Estimates, from a fitted model

For each compound: ML-estimated shear modulus [GPa]; ML-estimated bulk modulus [GPa]; ML-estimated volume per atom [Å³]; ML-estimated Debye temperature [K]
H4O6SSr: 15 40.8 10.72 344
Mg1.4Zn0.6Si0.44Ge0.55Sb0.01: 47 58 20.1 452
cubic MoTaV (Im-3m, #229): 67 227 15.84 324
Br4Hf: 6.7 11.7 32.7 118
Ge2K4NiO7: 21 53 16.67 335
NaAl0.9Ga0.1Ge3O8: 38 80 12.65 446
Fd-3m Nb2S: 69 165 17.20 363
Co0.7Ni0.3C0.98: 100 235 8.68 555